These calculated values have been blurred a little, so none is exact

Within approximate HSE, a substitutional Si impurity at the Hf site adjacent to a substitutional Si impurity at the Hf site in ferroelectric orthorhombic HfO2 is found to have a binding energy (positive if they attract) (Si_Hf(-1) + Si_Hf(-1) → Si_Hf–Si_Hf(-2)) of 2.28 eV.